Approximate values from a learned model (not simulated directly).

Crystal & Symmetry & Functional & WF [eV] \\
\hline
(010)-oriented LaNiPtSn2 surface & P21/m & ML-r2SCAN & 4.00 \\
(110)-oriented LuCo4Ge2 surface & P42/mnm & ML-r2SCAN & 3.86 \\